Surrogate-model predictions

1. V(110) on BeAl₂O₄(101): surrogate r²SCAN+rVV10 (remark: this method failed a lab check: a work of adhesion's change between two substrates) work of interfacial separation per unit area 2.18 J m-2
2. P63/mmc ScTe(10-10) on P4/mmm CuAu(110): surrogate r²SCAN+rVV10 interface separation energy 1.08 J m-2